formula & space group & theory & remark & result \\
\hline
Sc$_{2}$Cu$_{2}$O$_{5}$ & I4$_{1}$/amd & ML-r2SCAN+U and HSE06 & - & low-frequency dielectric constant 17.9 \\
InNa$_{3}$As$_{2}$ & P2$_{1}$/c & ML-DFT (r2SCAN) & - & low-frequency dielectric constant 17.0 \\
baddeleyite-type ZrO$_{2}$ (111) with a Zr (0001) overlayer & - & ML-r2SCAN+rVV10 & this method failed a lab check & interfacial work of separation 2.34 J/m² \\
ZrRb$_{2}$P$_{2}$O$_{6}$ & P$\bar{3}$m1 & ML-DFT (r2SCAN) & - & hole effective mass 1.21 m_e \\